Estimated by a model fitted to DFT

{"compound": "sphalerite ZnTe", "system": "Nb_Zn substitutional defect paired with a single W atom replacing Zn at nearest-neighbour distance", "method": "estimated HSE06", "energy gain upon Nb_Zn(+1) + W_Zn(0) → Nb_Zn–W_Zn(+1) [eV]": 0.21}
{"compound": "bixbyite Y2O3", "system": "Cu_i defect and one Cl atom in place of a host O atom on neighbouring sites", "method": "surrogate HSE06", "binding energy (positive if they attract) (between neutral defects) [eV]": 1.23}
{"compound": "bulk hexagonal BN", "system": "complex of a single N vacancy and Cl at an interstitial site at nearest-neighbour separation", "method": "surrogate HSE06", "binding energy (positive if they attract) (v_N(+1) + Cl_i(+1) → v_N–Cl_i(+2)) [eV]": 0.38}
{"compound": "wurtzite GaN", "space_group": "P63mc", "system": "single N interstitial adjacent to the F interstitial", "method": "surrogate HSE06", "binding energy (positive if they attract) (F_i(-1) + N_i(+1) → F_i–N_i(0)) [eV]": 1.08}
{"compound": "3C-SiC", "system": "N on C's site next to interstitial Li", "method": "ML-estimated HSE06", "neutral binding energy [eV]": -0.25}
{"compound": "rhombohedral LaAlO3", "space_group": "R-3c", "system": "In on the La site paired with Nb replacing an Al atom", "method": "ML-HSE06", "binding energy of the complex formed via In_La(0) + Nb_Al(+2) → In_La–Nb_Al(+2) [eV]": 0.25}
{"compound": "rutile SnO2", "space_group": "P42/mnm", "system": "first-neighbour pair formed by the Ge-on-Sn substitution and substitutional Se on the O site", "method": "ML-estimated HSE06", "binding energy (positive if they attract) (Ge_Sn(0) + Se_O(0) → Ge_Sn–Se_O(0)) [eV]": 0.31}
{"compound": "zinc-blende GaP", "space_group": "F-43m", "system": "Hf on the Ga sublattice with Cu at an interstitial site as its nearest neighbour", "method": "ML-estimated HSE06", "neutral binding energy [eV]": 1.29}
{"compound": "CuAu-I ordered InGaAs2", "system": "C-on-In substitution directly beside the Si-on-In substitution, an ordered alloy", "method": "ML-HSE06", "binding energy with pair and constituents neutral [eV]": -0.16}
{"compound": "beta-Si3N4", "system": "one B atom in place of a host Si atom directly beside an extra Mn atom between lattice sites", "method": "estimated HSE06", "Fermi-level-dependent binding energy at the conduction band's bottom [eV]": -0.08}
{"compound": "rutile TiO2", "space_group": "P42/mnm", "system": "C_O-V_O complex", "method": "ML-predicted HSE06", "fixed-charge binding energy for C_O(0) + v_O(+2) → C_O–v_O(+2) [eV]": 0.58}
{"compound": "zinc-blende SiGe", "system": "nearest-neighbour pair of substitutional B on the Ge site and Pd at a site normally held by Ge, an ordered alloy", "method": "ML-estimated HSE06", "pair binding energy (B_Ge(-1) + Pd_Ge(0) → B_Ge–Pd_Ge(-1)) [eV]": 0.09}
{"compound": "α-quartz SiO2", "system": "C on Si's site next to Sr on Si's site", "method": "surrogate HSE06", "binding energy (positive if they attract) (C_Si(+1) + Sr_Si(+1) → C_Si–Sr_Si(+2)) [eV]": 1.8}
{"compound": "diamond cubic Si", "system": "one Mn atom in place of a host Si atom paired with a single Cl interstitial at nearest-neighbour distance", "method": "surrogate HSE06", "binding energy (positive if they attract) (Mn_Si(+1) + Cl_i(+1) → Mn_Si–Cl_i(+2)) [eV]": 0.58}
{"compound": "cubic diamond (C)", "system": "nitrogen on the carbon site next to an extra, interstitial manganese atom", "method": "ML-predicted HSE06", "binding energy for N_C(0) + Mn_i(+1) → N_C–Mn_i(+1) [eV]": 2.96}
{"compound": "monoclinic ZrO2", "system": "Fe interstitial and interstitial Ni side by side", "method": "estimated HSE06", "binding energy (positive if they attract) (Fe_i(+2) + Ni_i(+2) → Fe_i–Ni_i(+4)) [eV]": -0.46}
{"compound": "beta-Ga2O3", "system": "Li on Ga's site next to interstitial O", "method": "ML-HSE06", "binding energy (positive if they attract) (between neutral defects) [eV]": 2.1}
{"compound": "Hf0.5Zr0.5O2 in hafnia's polar orthorhombic form, with Hf and Zr in alternate (001) planes", "system": "complex of interstitial Cr and an extra, interstitial Zr atom", "method": "estimated HSE06", "charge-conserving binding energy for Cr_i(+4) + Zr_i(+4) → Cr_i–Zr_i(+8) [eV]": -1.67}
{"compound": "hafnon, HfSiO4", "system": "C in place of one Si atom next to a H_i interstitial", "method": "ML-HSE06", "binding energy (positive if they attract) (C_Si(0) + H_i(+1) → C_Si–H_i(+1)) [eV]": 1.17}
{"compound": "wurtzite ZnO", "space_group": "P63mc", "system": "interstitial Co beside a Hf atom occupying a Zn site", "method": "ML-HSE06", "fixed-charge binding energy for Hf_Zn(+2) + Co_i(+1) + 2 e⁻ → Hf_Zn–Co_i(+1) [eV]": -0.7}
{"compound": "zinc-blende ZnS", "space_group": "F-43m", "system": "Li interstitial directly beside F occupying one S site", "method": "ML-predicted HSE06", "binding energy with pair and constituents neutral [eV]": 1.99}
{"compound": "bulk 2H-WSe2", "system": "Te-on-Se substitution with Re at a site normally held by W as its nearest neighbour", "method": "surrogate HSE06", "binding energy of the pair in charge state -1 [eV]": -0.04}
{"compound": "baddeleyite-type HfO2", "system": "single Ca atom replacing Hf and substitutional Te on the O site side by side", "method": "ML-HSE06", "neutral binding energy [eV]": 3.45}
{"compound": "bixbyite In2O3", "system": "Sc-on-In substitution next to the Be_In substitutional defect", "method": "ML-predicted HSE06", "fixed-charge binding energy for Be_In(+1) + Sc_In(0) → Be_In–Sc_In(+1) [eV]": 0.28}
{"compound": "bulk 2H-WS2", "system": "As_S substitution next to Cl substituting for S", "method": "ML-predicted HSE06", "binding energy, neutral complex from neutral partners [eV]": 1.41}
{"compound": "MgO", "space_group": "Fm-3m", "system": "As substituting for Mg paired with a H atom at an interstitial site", "method": "ML-HSE06", "binding energy, neutral complex from neutral partners [eV]": 3.21}
{"compound": "ZB GaAs", "system": "complex of Al substituting for Ga and a Na atom occupying a Ga site", "method": "surrogate HSE06", "stabilization energy of the pair in Al_Ga(0) + Na_Ga(-2) → Al_Ga–Na_Ga(-2) [eV]": 0}
{"compound": "α-Al2O3", "space_group": "R-3c", "system": "P replacing an O atom next to a vacancy on the Al site", "method": "estimated HSE06", "binding energy in the neutral charge state [eV]": 6.83}
{"compound": "zinc-blende InP", "space_group": "F-43m", "system": "one Be atom in place of a host In atom and an extra O atom between lattice sites on neighbouring sites", "method": "ML-HSE06", "binding energy for all-neutral constituents [eV]": 0.41}
{"compound": "wurtzite AlN", "system": "Mn at a site normally held by Al with the Zr-on-Al substitution as its nearest neighbour", "method": "ML-HSE06", "binding energy (positive if they attract) (Mn_Al(-1) + Zr_Al(0) → Mn_Al–Zr_Al(-1)) [eV]": 0.49}
{"compound": "cubic Sc2O3", "space_group": "Ia-3", "system": "Zn substituting for Sc next to a Sc vacancy", "method": "ML-estimated HSE06", "pair binding energy at total charge -4 [eV]": -0.48}
{"compound": "orthorhombic Si2N2O", "system": "Na interstitial next to the Li-on-Si substitution", "method": "ML-estimated HSE06", "binding energy (positive if they attract) (Fermi level at the conduction band's bottom) [eV]": 0.7}